At the ML-r2SCAN+rVV10 with HSE06 band edges level, a film of cubic strontium oxide (100) on rhombohedral antimony triiodide (0001) shows an E_v(film) - E_v(substrate) of 1.03 eV. At the ML-HSE level, In2GeS2 (P-3m1) shows an ε_∞ of 7.88. According to ML-r2SCAN+rVV10 with HSE06 band edges, Fm-3m VN(100) on P4/nmm PrOBr(001) (remark: this method failed a lab check; 4f levels left out) has an electron injection barrier of 1.14 eV. At the ML-r²SCAN level, Li4Tl3Pb (I4/mmm) shows a plasma energy ħω_p of 6.92 eV. According to ML-r2SCAN+U, the (100) surface of GeAs2PdO6 (I4/mmm) has a specific surface energy of 0.17 J m⁻². According to ML-r2SCAN+U, Ba2VSi2Se8 (C2221) has an effective hole mass of 2.97 mₑ. At the ML-r2SCAN+U and HSE06 level, Ce3MnP6SO25 (P21) shows an ε_∞ of 3.20. At the ML model of a learned potential level, Te25.3Ta8.9O52N13.8 glass shows a density ρ of 5.33 g/cm3.